{"compound": "SrCaN", "space_group": "No. 8", "system": "neutral vacancy on the nitrogen sublattice, N-rich", "method": "ML-DFT (r2SCAN)", "formation energy [eV]": 2.37}
{"compound": "WMn25Be13Si39", "space_group": "P4", "system": "neutral Mn vacancy, Mn-rich", "method": "ML-r2SCAN+rVV10", "formation energy [eV]": 1.30}
{"compound": "BaMg2", "space_group": "C2/c", "system": "neutral Mg vacancy, Mg-rich", "method": "ML-DFT (r2SCAN)", "formation energy [eV]": 0.82}
{"compound": "K3NaGe3Se8", "space_group": "R3c", "system": "neutral Se vacancy, Se-rich", "method": "ML-r2SCAN+rVV10", "formation energy [eV]": 1.18}
{"compound": "TiNb3Ga2N2", "space_group": "No. 156", "system": "neutral vacancy on the nitrogen sublattice, N-rich", "method": "ML-DFT (r2SCAN)", "formation energy [eV]": 3.09}
{"compound": "Li3MgNbO5", "space_group": "No. 2", "system": "neutral vacancy on the oxygen sublattice, O-rich", "method": "ML-DFT (r2SCAN)", "formation energy [eV]": 6.57}
{"compound": "LaRu4B4", "space_group": "P42/n", "system": "neutral Ru vacancy, Ru-rich", "method": "ML-DFT (r2SCAN)", "formation energy [eV]": 2.64}
{"compound": "V2Se3S", "space_group": "No. 187", "system": "neutral vacancy on the sulfur sublattice, S-rich", "method": "ML-r2SCAN+rVV10", "formation energy [eV]": 2.61}
{"compound": "Al2In4Te2S7", "space_group": "No. 11", "system": "neutral vacancy on the sulfur sublattice, S-rich", "method": "ML-DFT (r2SCAN)", "formation energy [eV]": 2.03}
{"compound": "Ba3YAl2O8", "space_group": "No. 2", "system": "neutral vacancy on the aluminum sublattice, Al-rich", "method": "ML-DFT (r2SCAN)", "formation energy [eV]": 10.54}
{"compound": "InNiO2", "space_group": "No. 123", "system": "neutral vacancy on the oxygen sublattice, O-rich", "method": "ML-DFT (r2SCAN)", "formation energy [eV]": 3.16}
{"compound": "MgCd4Se5", "space_group": "No. 156", "system": "neutral vacancy on the selenium sublattice, Se-rich", "method": "ML-DFT (r2SCAN)", "formation energy [eV]": 2.75}
{"compound": "NaNiPaSe3", "space_group": "No. 63", "system": "neutral vacancy on the selenium sublattice, Se-rich", "method": "ML-r2SCAN+rVV10", "formation energy [eV]": 3.53}
{"compound": "Ca4Ga2PaTaO12", "space_group": "No. 2", "system": "neutral vacancy on the oxygen sublattice, O-rich", "method": "ML-DFT (r2SCAN)", "formation energy [eV]": 5.73}
{"compound": "Si5Te6", "space_group": "No. 166", "system": "neutral vacancy on the tellurium sublattice, Te-rich", "method": "ML-r2SCAN+rVV10", "formation energy [eV]": 0.94}
{"compound": "BiMg2ScO6", "space_group": "No. 146", "system": "neutral vacancy on the oxygen sublattice, O-rich", "method": "ML-DFT (r2SCAN)", "formation energy [eV]": 2.43}
{"compound": "MnRh3Sb4", "space_group": "No. 4", "system": "neutral vacancy on the manganese sublattice, Mn-rich", "method": "ML-DFT (r2SCAN)", "formation energy [eV]": 0.52}
{"compound": "Ca3LaO4", "space_group": "No. 166", "system": "neutral vacancy on the lanthanum sublattice, La-rich", "method": "ML-DFT (r2SCAN)", "formation energy [eV]": 1.38}
{"compound": "C12H9ClN2O", "space_group": "No. 2", "system": "neutral vacancy on the carbon sublattice, C-rich", "method": "ML-DFT (r2SCAN)", "formation energy [eV]": 0.33}
{"compound": "NaY7Ag2Si6As4", "space_group": "No. 8", "system": "neutral vacancy on the yttrium sublattice, Y-rich", "method": "ML-DFT (r2SCAN)", "formation energy [eV]": 4.47}
{"compound": "CrMn2InN", "space_group": "No. 123", "system": "neutral vacancy on the manganese sublattice, Mn-rich", "method": "ML-DFT (r2SCAN)", "formation energy [eV]": 0.92}
{"compound": "SrSc2Se4", "space_group": "No. 81", "system": "neutral vacancy on the scandium sublattice, Sc-rich", "method": "ML-DFT (r2SCAN)", "formation energy [eV]": 6.67}
{"compound": "Ba2SrS3", "space_group": "No. 164", "system": "neutral vacancy on the strontium sublattice, Sr-rich", "method": "ML-r2SCAN+rVV10", "formation energy [eV]": 8.06}
{"compound": "Ag4BeGe2S7", "space_group": "No. 9", "system": "neutral vacancy on the silver sublattice, Ag-rich", "method": "ML-DFT (r2SCAN)", "formation energy [eV]": 0.88}